Bi2O3(SeO3)2 (P21/c) was studied in ML-r²SCAN+rVV10 shifted to the HSE06 gap, where its Abbe number equals 27.8.
Within ML-r²SCAN+U shifted to the HSE06 gap, manganese magnesium oxide (MnMgO$_{3}$) (R-3) is found to have a Abbe number of 15.1.
manganese vanadium oxide (Mn$_{3}$VO$_{6}$) (Cmc2$_{1}$) was studied in ML-r²SCAN+U shifted to the HSE06 gap, where its Abbe number equals 11.2.
Ba(BF$_{4}$)$_{2}$ (barium tetrafluoroborate) (C2/m) was studied in ML-r²SCAN shifted to the HSE06 gap, where its Abbe number equals 128.
Within ML-r²SCAN shifted to the HSE06 gap, calcium magnesium nickel sulfide (Ca$_{2}$MgNi$_{3}$S$_{6}$) (R3m) is found to have a Abbe number of 8.3.
sodium tantalum chromium oxide (Na$_{4}$TaCrO$_{6}$) (P4/mcc) was studied in ML-r²SCAN+U shifted to the HSE06 gap, where its Abbe number equals 34.5.
Within ML-r²SCAN shifted to the HSE06 gap, NaRbPdF6 (P3m1) is found to have a Abbe number of 34.7.
Within ML-r²SCAN shifted to the HSE06 gap, francium potassium europium fluoride (Fr$_{2}$KEuF$_{6}$) (Fm-3m) is found to have a Abbe number of 116.
Within ML-r²SCAN shifted to the HSE06 gap, sodium lead aluminum fluoride (NaPbAlF$_{6}$) (P-31c) is found to have a Abbe number of 51.0.
Within ML-r²SCAN+rVV10 shifted to the HSE06 gap, P9H20KI3O2S (P-1) is found to have a Abbe number of 15.6.
Within ML-r²SCAN shifted to the HSE06 gap, Ca2PaPuO8 (Cmmm) is found to have a Abbe number of 10.2.
Within ML-r²SCAN+rVV10 shifted to the HSE06 gap, C7H13N3O3 (P21) is found to have a Abbe number of 52.4.